Estimated by a model fitted to DFT

monoclinic HfO2, Y on Hf's site next to interstitial O by surrogate HSE06 (remark: shallow levels aren't counted) → location of ε(-1/-3) above the valence band edge 2.69 eV
wurtzite AlN (space group P63mc), As on N's site next to interstitial Li by estimated HSE06 → binding energy evaluated at the conduction band's bottom 0.84 eV